However they are worded, all statements below give machine-learned estimates of the named method's results, not calculations or measurements. Some random noise has been added.

When Ge_{Zn}–Cu_{i} in ZnTe is treated with ML-hybrid DFT (HSE06), the binding energy Eb (neutral pair from neutral constituents, positive means attraction) is 0.40 eV.
At the ML-DFT (r2SCAN) level, the film-substrate work of separation (including relaxation, with the impurity remaining on the surface where it is more stable) for the Cu(111)-on-Si-terminated W5Si3-type W5Si3(110) interface carrying 12.7 Cl atoms per square nanometre (remark: not checked against measurements) is 1.23 J/m^2.
In the ML-hybrid DFT (HSE06) description of an interstitial O atom next to Cl on the Te site in TeZn (F$\bar{4}$3m), the E$_{b}$ (positive means attraction) for neutral pair from neutral constituents is 1.8 eV.
With exchange and correlation described by ML-DFT (r2SCAN), the relaxed separation work (lower of the values for leaving the impurity on the film or on the substrate) for Y(0001) bonded to α-MoB-type MoB(112) with Cr at 5.2 atoms per nm² in between (remark: not checked against measurements) is 3.3 J/m^2.
Using ML-hybrid DFT (HSE06), we find that the pair binding energy for neutral pair from neutral constituents (positive = bound) for the Zn(i)-As(Y) associate in cubic O3Y2 (No. 206) is 2.8 eV.
Q: What is the ML-DFT (r2SCAN) relaxed separation work (lower of the values for leaving the impurity on the film or on the substrate) for Ag(001) on ruthenium diboride-type RuB2(110) with Cl at a coverage of 0.81 ML where the two meet (remark: not checked against measurements)? A: 0.67 J/m^2.
ML-DFT (r2SCAN) puts the interfacial segregation energy (energy at the preferred interface site, taking the semiconductor interior as zero) for one Al atom in an interstitial position in the interfacial region of Rh2Sn/Si(111) (remark: an idealized interface) at -2.9 eV.
System: an interface holding 5.9 C atoms per square nanometre between W(110) and rock salt-type TiN(110) (remark: this method has passed no lab check, and failed one on pairs that react); functional: ML-r2SCAN+rVV10; relaxed separation work (lower of the values for leaving the impurity on the film or on the substrate): 4.0 J/m^2.
Here the complex binding energy for neutral defects (energy released on pairing) for As on S's site next to Nb on Mo's site in 2H-MoS2 (P63/mmc) is given by ML-hybrid DFT (HSE06) as -0.1 eV.
With the ML-DFT (r2SCAN) functional, the relaxed adhesion energy (work per area to split the interface, minimized over which surface keeps the impurity) for Pb(111)/scheelite-type CaMoO4(112) with 1.29 ML of C between film and substrate (remark: not checked against measurements) works out to 0.1 J/m^2.
Entry for the complex formed when Na at an interstitial site joins a single P2V defect in diamond-cubic Ge (Fd-3m) (remark: all defects neutral): ML-hybrid DFT (HSE06) stepwise interstitial binding energy = about 2.0 eV.
